Formula; Space group; Method; Energy change from FM to the most stable non-FM ordering [meV per magnetic atom]
MoGaO₂; P6̄m2, hexagonal; ML-r²SCAN; -42